| compound | symmetry | theory | shear modulus [GPa] |
|---|---|---|---|
| orthorhombic La2 Ni1 Pd1 Si4 | Amm2 | ML-r²SCAN | 63 |
| hexagonal Cr1 K4 S8 Ta3 | P-6 | ML-r2SCAN+rVV10 | 42 |